trigonal Ba1 Ge1 O6 Te1 (space group P312), Al substitutional on Ge (Al_Ge), optimal growth conditions for forming the defect
functional: ML-r2SCAN with HSE06 band edges
remark: further charges may be stable
midgap formation energy: 0.45 eV

monoclinic O5 Si1 Y2 (space group C2/c), N substitutional on O (N_O), optimal growth conditions for forming the defect
functional: ML-r2SCAN with HSE06 band edges
remark: further charges may be stable
midgap formation energy: 1.63 eV

orthorhombic B1 P1 S4 (space group I222), Si substitutional on B (Si_B), optimal growth conditions for forming the defect
functional: ML-r2SCAN+rVV10 with HSE06 band edges
remark: further charges may be stable
midgap formation energy: 1.15 eV

orthorhombic S1 Sn1 (space group Cmcm), Ca in an interstitial position (Ca_i)
functional: an ML model of the study of a defect (r2SCAN+rVV10, against HSE06's band edges)
remark: further charges may be stable
mid-gap defect formation energy in the most favourable chemical-potential limit: 2.46 eV

rhombohedral O (space group R-3), O self-interstitial (O_i), optimal growth conditions for forming the defect
functional: ML-r2SCAN+rVV10 with HSE06 band edges
remark: further charges may be stable
midgap formation energy: 2.48 eV

MgCd3Te4 (space group P-43m), interstitial Ga
functional: an ML model of the study of a defect (r2SCAN+rVV10, against HSE06's band edges)
remark: further charges may be stable
mid-gap defect formation energy in the most favourable chemical-potential limit: 1.71 eV

orthorhombic O4 Si1 Zn2 (space group Pbca), H in an interstitial position (H_i)
functional: an ML model of the study of a defect (r2SCAN, against HSE06's band edges, with one trapped carrier's self-interaction removed)
remark: further charges may be stable
mid-gap defect formation energy in the most favourable chemical-potential limit: 0.33 eV

trigonal Dy1 K3 O8 V2 (space group P-3m1), Hf substitutional on vanadium (Hf_V), optimal growth conditions for forming the defect
functional: ML-r2SCAN with HSE06 band edges
remark: further charges may be stable
midgap formation energy: 1.53 eV

hexagonal Cu1 Ge1 La3 S7 (space group P63), Pd substitutional on Cu (Pd_Cu), optimal growth conditions for forming the defect
functional: ML-r2SCAN with HSE06 band edges
remark: further charges may be stable
midgap formation energy: 0.68 eV

YSbSe3 (space group P21/m), Ge on Sb's site, in the growth that favours it most
functional: ML-r2SCAN+rVV10 with HSE06 band edges
remark: further charges may be stable
midgap formation energy: 0.14 eV

hexagonal Ba1 O4 Sn3 (space group P-62c), H in an interstitial position (H_i)
functional: an ML model of the study of a defect (r2SCAN, against HSE06's band edges)
remark: further charges may be stable
mid-gap defect formation energy in the most favourable chemical-potential limit: 1.34 eV

Zn2TePo (space group P-4m2), Te on Po's site, in the growth that favours it most
functional: ML-r2SCAN+rVV10 with HSE06 band edges
remark: further charges may be stable
midgap formation energy: -0.07 eV